Machine-learning estimates for materials that may not exist

rhombohedral BiScSe3 [R3m, No. 160], Mg_Sc defect, defect formation energy minimized over growth conditions by ML-r2SCAN+rVV10 with HSE06 band edges (remark: further charges may be stable) => midgap formation energy -0.27 eV
cubic HfSi26C27 [F-43m, No. 216], V_Si defect, defect formation energy minimized over growth conditions by ML-r2SCAN with HSE06 band edges (remark: further charges may be stable) => midgap formation energy 6.11 eV
monoclinic BeSc2GeS6 [P21/c, No. 14], Be_Ge defect, defect formation energy minimized over growth conditions by ML-r2SCAN with HSE06 band edges (remark: further charges may be stable) => midgap formation energy 1.10 eV
tetragonal Hf3GeO8 [I-42m, No. 121], N_O defect by an ML model of the study of a defect (r2SCAN, against HSE06's band edges) (remark: further charges may be stable) => ΔEf of the defect at midgap under optimal growth conditions for its formation 1.78 eV
monoclinic BiIn7Te12 [C2/m, No. 12], Ho_In defect by an ML model of the study of a defect (r2SCAN+rVV10, against HSE06's band edges) (remark: further charges may be stable) => ΔEf of the defect at midgap under optimal growth conditions for its formation 0.59 eV
triclinic germanium arsenide [P-1, No. 2], Ni_Ge defect by an ML model of the study of a defect (r2SCAN, against HSE06's band edges) (remark: further charges may be stable) => ΔEf of the defect at midgap under optimal growth conditions for its formation 1.62 eV
tetragonal Hf2Ni2AlBi [I-42d, No. 122], Al_Ni defect, defect formation energy minimized over growth conditions by ML-r2SCAN with HSE06 band edges (remark: further charges may be stable) => midgap formation energy 2.48 eV
tetragonal Ag2ZnSiTe4 [I-4, No. 82], V_Te defect, defect formation energy minimized over growth conditions by ML-r2SCAN+rVV10 with HSE06 band edges (remark: further charges may be stable) => midgap formation energy 2.06 eV
cubic beryllium molybdate [F-43m, No. 216], Re_Mo defect by an ML model of the study of a defect (r2SCAN, against HSE06's band edges) (remark: further charges may be stable) => ΔEf of the defect at midgap under optimal growth conditions for its formation 0.98 eV
tetragonal magnesium silicon nitride [I-42d, No. 122], Li_i defect by an ML model of the study of a defect (r2SCAN, against HSE06's band edges) (remark: further charges may be stable) => ΔEf of the defect at midgap under optimal growth conditions for its formation 1.01 eV
triclinic Mg3Cd3Hg2Se8 [P-1, No. 2], Se_Hg defect, defect formation energy minimized over growth conditions by ML-r2SCAN+rVV10 with HSE06 band edges (remark: further charges may be stable) => midgap formation energy 1.54 eV
TiGe2O6 [C2/c], Ga on Ti's site, in the growth that favours it most by ML-r2SCAN with HSE06 band edges (remark: further charges may be stable) => midgap formation energy 0.81 eV
orthorhombic ordered InSb0.125As0.875 [Pmma, No. 51], Sb_In defect, defect formation energy minimized over growth conditions by ML-r2SCAN with HSE06 band edges (remark: further charges may be stable) => midgap formation energy 0.73 eV
tetragonal Na2InGaSe4 [I-4, No. 82], La_Ga defect, defect formation energy minimized over growth conditions by ML-r2SCAN with HSE06 band edges (remark: further charges may be stable) => midgap formation energy 1.43 eV
rhombohedral YMg3As3 [R-3, No. 148], V_Mg defect, defect formation energy minimized over growth conditions by ML-r2SCAN with HSE06 band edges (remark: further charges may be stable) => midgap formation energy 1.12 eV
rhombohedral Y6MoO12 [R-3, No. 148], Zr_i defect, defect formation energy minimized over growth conditions by ML-r2SCAN with HSE06 band edges (remark: further charges may be stable) => midgap formation energy 0.41 eV